Estimated by a model fitted to DFT

With ML-estimated r2SCAN+rVV10, we obtain for the hexagonal Nb4AlC3(0001)/rhombohedral TlErS2(0001) interface (remark: this method failed a lab check: work of separation) a work of separation of 1.13 J/m².

With ML-estimated r2SCAN+rVV10, we obtain for Fm-3m Ir2P(110) on P-43m Cu3VS4(110) (remark: this method failed a lab check: work of separation) a work of separation of 1.48 J/m².